crystal & space group & theory & remark & result \\
\hline
VSi-terminated V$_3$Si(001) (A15 type)/Cu$_3$Au(111) interface & - & ML-r2SCAN+rVV10 & this method failed a lab check & W$_{sep}$ 3.41 J m⁻² \\
CuGa$_2$Pd$_3$ & Ibam & ML-r²SCAN & - & ħω_p 5.31 eV \\